Rb₃LaCe₂Se₆ [C2/m] by ML-HSE06 -> predicted electronic band gap 3.16 eV
a-Ge₆Si₅Te₈₉ by an ML model of a learned potential -> mass density 5.48 g/cm³
Pd [I4₁/amd], isolated Zr solute atom by ML-r2SCAN -> heat of solution with respect to the pure elemental solute -3.71 eV
LiTa₂Co₂CuAl₂ [R3m] by ML-r2SCAN and r2SCAN+rVV10 -> ε_s 38.2
NaTi(HCl₂)Cl₄ [C2/c] by ML-HSEsol -> formation energy per atom -1.55 eV per atom
CaCrSi₂O₆ [C2/c] by ML-r2SCAN+U -> electron band mass 6.0 m_0
film of crystalline RuW on amorphous ZrO₂ by ML-r2SCAN (remark: a learned potential made the glass) -> unrelaxed work of adhesion 2.91 J m⁻²
BaHBr [P4/nmm] by ML-HSE06 -> ion-clamped dielectric constant 3.63
(100) YGaO₃ surface [Pnma] by an ML model of the study of adsorption in HSE06+D4 (starting from r2SCAN's structures) -> energy of adsorption of OH from the D4-corrected HSE06 hybrid functional 1.03 eV
I41/amd TiO2(112) on P43212 ZnP2(001) by ML-r2SCAN+rVV10 with HSE06 band edges -> valence band offset of the film with respect to the substrate -2.70 eV
Mg₈AgTi₂ [Immm] by ML-r2SCAN -> formation energy per atom 0.06 eV per atom
Ra₂CaAl₆O₁₂ [R-3] by ML-r2SCAN+rVV10 -> incompressibility 98 GPa